A fitted model's guesses:

tetragonal CdP2(001) covered by cubic RbI(100) was studied in ML-r2SCAN+rVV10 (remark: this method failed a lab check), where its ideal work of separation (W_sep) equals 0.32 J m-2.
Within ML-r2SCAN+rVV10, rhombohedral KErS2(10-14) covered by orthorhombic SiSe2(110), coincidence cell 2 (remark: this method failed a lab check) is found to have an ideal work of separation (W_sep) of 0.22 J m-2.
Within ML-r2SCAN+rVV10, Imm2 Cu2SnTe3(010) on Pmmn CuTe(001), fit 2 (remark: this method failed a lab check) is found to have an ideal work of separation (W_sep) of 0.23 J m-2.
rhombohedral In5Cl9(01-12) covered by cubic Cr(100) was studied in ML-r2SCAN+rVV10 (remark: this method failed a lab check), where its ideal work of separation (W_sep) equals 1.25 J m-2.
Within ML-r2SCAN+rVV10, cubic BaSnO3(100) covered by orthorhombic LaYO3(001) (remark: this method failed a lab check) is found to have an ideal work of separation (W_sep) of 2.17 J m-2.
cubic PrMg2(111) covered by tetragonal Pd4Se(001), coincidence cell 2 was studied in ML-r2SCAN+rVV10 (remark: this method failed a lab check), where its ideal work of separation (W_sep) equals 3.99 J m-2.
Within ML-r2SCAN+rVV10, cubic NaBr(100) covered by hexagonal Sc5Si3(10-10) (remark: this method failed a lab check) is found to have an ideal work of separation (W_sep) of 0.62 J m-2.
Within ML-r2SCAN+rVV10, tetragonal ZrO2(101) covered by tetragonal Sn(110) (remark: this method failed a lab check) is found to have an ideal work of separation (W_sep) of 0.54 J m-2.